SnNiF₄ in Pmn2₁, no. 31 by ML-r2SCAN+U → d ln μ/d ln V of the magnetic moment μ 0.04
CoFe₃V₂Ac₂O₁₂ in P4mm, no. 99 by ML-r2SCAN+U → d ln μ/d ln V of the magnetic moment μ 0.21
Pa₃CoO₉ in C2/c, no. 15 by ML-r2SCAN+U → d ln μ/d ln V of the magnetic moment μ 0.09
RhFe₃Zn₆O₁₂ in I4₁22, no. 98 by ML-r2SCAN+U → d ln μ/d ln V of the magnetic moment μ 0.09
CaLa2Ti3Zn6Ni2Pd4 in P1 by ML-r²SCAN → d ln μ/d ln V of the magnetic moment μ 3.83
CuRb₂F₄ in Cmce, no. 64 by ML-r²SCAN → d ln μ/d ln V of the magnetic moment μ 0.02
copper monotelluride in P4/nmm, no. 129 by ML-r²SCAN → d ln μ/d ln V of the magnetic moment μ 1.18
Mn₅Ge₃ in P6₃/mcm, no. 193 by ML-r²SCAN → d ln μ/d ln V of the magnetic moment μ 0.74
WPbCdMnO₆ in R3, no. 146 by ML-r2SCAN+U → d ln μ/d ln V of the magnetic moment μ 0.08
V3Pd2Ga3 in P3 by ML-r²SCAN → d ln μ/d ln V of the magnetic moment μ 2.26